Estimates from a network trained on simulations

Calculations on the (001) surface of MgPt2 in Imma with ML-r²SCAN yield a WF of 4.51 eV.
With ML-r²SCAN, we obtain for the orthorhombic Mo₃V₂Si₃(031) surface in Ibam a WF of 4.33 eV.
With ML-r2SCAN+rVV10, we obtain for the orthorhombic Pt₃Pd₃V(001) surface in Pmma a WF of 5.20 eV.
Calculations on the (041) surface of Fe2AlB2 in Cmmm with ML-r²SCAN yield a WF of 4.85 eV.